1. GaAs covered by Ti<sub>0.6</sub>La<sub>0.4</sub>O<sub>1.1</sub>N<sub>0.47</sub>: ML-r²SCAN with hybrid band edges (remark: a learned potential made the glass; this method failed a lab check) conduction band offset (CBO, barrier for electrons) 0.95 eV
2. 4H-SiC covered by Zr<sub>0.7</sub>Zn<sub>0.3</sub>O<sub>1.7</sub>: ML-r²SCAN with hybrid band edges (remark: a learned potential made the glass; this method failed a lab check) conduction band offset (CBO, barrier for electrons) 0.28 eV